Properties predicted by machine learning for known or invented materials:

Si0.9Ta0.1Ox glass
functional: ML-r2SCAN+rVV10
remark: a learned potential made the glass
mass density: 2.75 g/cc

Sn0.63Ga0.31Zn0.06Ox glass
functional: ML-r2SCAN+rVV10
remark: a learned potential made the glass
mass density: 6.24 g/cc